Estimates for ideal, clean interfaces

compound  functional  remark  work of separation [J/m²]
Pm-3m MgAg(100) on Immm LiC(101)  estimated r2SCAN+rVV10  this method failed a lab check: work of separation  0.9
TiAl(101) on TiSi2(111) (C54 structure)  estimated r2SCAN+rVV10  this method has passed no lab check, and failed one on pairs that react  3
hexagonal SrIn2P2(0001) with a cubic RbI(110) overlayer  estimated r2SCAN+rVV10  -  0.5
Fm-3m Ar(110) on P2/c GdTaO4(001)  estimated r2SCAN+rVV10  -  0.2
rhombohedral PdCoO2(01-12) with an orthorhombic BaPd(010) overlayer  estimated r2SCAN+rVV10  -  1.5
cubic LaZn(110) with a tetragonal TiAl3(001) overlayer  estimated r2SCAN+rVV10  -  2.5
Cd(0001) on TiN(001) (rock salt structure)  estimated r2SCAN+rVV10  this method has passed no lab check, and failed one on pairs that react  0.9
P6/mmm YGa2(10-11) on Fm-3m VH2(111)  estimated r2SCAN+rVV10  -  1.9